Estimates for ideal, clean interfaces

Au(100) on top of RhSi(110) by ML-predicted r2SCAN+rVV10 → interfacial work of separation 2.59 J/m²